Predictions of a model fitted to DFT for real and hypothetical materials:

We ran ML-r²SCAN on Bi2GaO4F (space group P2/m) and found that its predicted energy gap is 2.01 eV.

We ran ML-r²SCAN+rVV10 with HSE06 band edges on the orthorhombic perovskite BaTiO3 (100)/monoclinic TaON (100) interface, coincidence cell 2 and found that its Ev(film) - Ev(substrate) is -0.51 eV.

We ran ML-r²SCANh on AsNa2SSe2 (space group C2/m) and found that its static dielectric constant κ is 7.3.

When the (0001) surface of LaIn2CuPd4 (space group R-3m) is calculated with ML-RPBE, the ΔE_ads(OH) at the RPBE level is -1.61 eV.

We ran ML-r²SCAN+U on Ba2TlIrO6 (space group C2/m) and found that its K0 is 113 GPa.

We ran ML-r²SCAN+rVV10 on amorphous Al10Ga72H14N4 (mass density 2.066 g cm⁻³) (remark: a learned potential made the glass) and found that its formation energy per atom is 0.03 eV/atom.

When BaSnTeO6 (space group P-1) is calculated with ML-HSE06, the high-frequency dielectric constant ε∞ is 3.14.

We ran ML-HSE06 with spin–orbit coupling on Al0.3125Ga0.6875P0.8125Sb0.1875/In0.1875Al0.4375Ga0.375P on a (001) GaP substrate (remark: this method failed a lab check) and found that its Ec(second layer) - Ec(first layer) is -0.02 eV.

We ran ML-r²SCAN on the crystalline Zn3Ta/HfO2 interface, with 2 interfacial O atoms per nm² (remark: a learned potential made the glass) and found that its unrelaxed Wad is 2.87 J m-2.

We ran ML-r²SCAN+rVV10 on Au (100)/SnO monolayer and found that its work per unit area to rigidly separate the interface is 1.31 J m-2.

When Pmn21 Cu2HgSiS4(010) on Pm-3m RbCaF3(110) is calculated with ML-r²SCAN+rVV10 (remark: this method failed a lab check), the separation work is 0.50 J m-2.

We ran ML-r²SCAN+rVV10 on In15MoS16 (space group I-4m2) and found that its formation energy from the elements is -0.62 eV/atom.

When AgNbO3/K0.5Ag0.5Nb0.25Sb0.75O3 on a (001) BaTiO3 substrate is calculated with an ML model of a dielectric-dependent hybrid with spin–orbit coupling (remark: this method failed a lab check), the Ec(second layer) - Ec(first layer) is -0.23 eV.

We ran ML-r²SCAN+rVV10 on Ba2KP5(110) surface (space group Cmc2_1) and found that its IP is 2.99 eV.

We ran ML-r²SCAN+rVV10 on a film of Bi (0001) on FeB-structured TiB (210) (remark: this method failed a lab check) and found that its ideal work of separation (W_sep) is 1.37 J m-2.

We ran ML-r²SCAN on Br3F6Ga2O3Sc3 (space group C222_1) and found that its predicted energy gap is 3.51 eV.

We ran ML-r²SCAN on AlAsNi6 (space group P4/mmm) and found that its formation energy from the elements is -0.31 eV/atom.

When the orthorhombic CaTiO3 (010)/cubic Si (110) interface, coincidence cell 2 is calculated with ML-r²SCAN+rVV10 with HSE06 band edges, the Ev(film) - Ev(substrate) is -3.03 eV.

When Cd2Mg4N (space group I4_1/amd) is calculated with ML-LDA, the predicted energy gap is 0.00 eV.

We ran ML-r²SCAN+rVV10 on Mg12AsP6N (space group R-3) (at 300 K) and found that its phonon thermal conductivity of the isotopically pure crystal is 3.03 W m⁻¹ K⁻¹.

We ran ML-r²SCAN on FeIr2Mg2Y3Zn(010) surface (space group Amm2) and found that its work function φ is 3.17 eV.

When AsInMnO3 (space group P-1) is calculated with ML-r²SCAN+U (remark: without LO-TO splitting), the highest Γ-point phonon frequency is 694 1/cm.

When Ba2Bi2O2S3 (space group C2/m) is calculated with ML-r²SCAN+rVV10 (remark: without LO-TO splitting), the highest Γ-point phonon frequency is 569 1/cm.

We ran ML-r²SCAN on Al4Pd5Ta (space group P4/mmm) and found that its ħω_p is 6.29 eV.